Crystal  Symmetry  Theory  Lowest plasmon energy ħω_pl [eV]
Sr2Zn5Si  Cmcm, #63  ML-r2SCAN  11.9
NdLi  Pm-3m, #221  ML-r2SCAN  9.8
Li2LaZn12Pt4Au2  I4/mmm, #139  ML-r2SCAN  12.3
Ba9Zn6In12B2Ir3  C2/m, #12  ML-r2SCAN  10.3
ScPt2Si  Cmcm  ML-r2SCAN  18.0
Ag3SnSe2Te2  C2, #5  ML-r2SCAN+rVV10  13.6
ZrTiNb2In6Sn6  P4/mmm, #123  ML-r2SCAN  13.9
YTa2Ni4Ge4  Immm, #71  ML-r2SCAN  18.7